Estimates for ideal, clean interfaces

Q: What does surrogate r²SCAN+rVV10 give for P42/mnm Bi2MgO6(110) on P4/nmm SrTiN2(001)?
A: The ideal work of separation is 1.92 J/m^2.

Task: estimate the surrogate r²SCAN+rVV10 result for P42/nmc ZrO2(001) on a R-3m Bi2Se3(0001) substrate.
Answer: ideal work of separation 0.27 J/m^2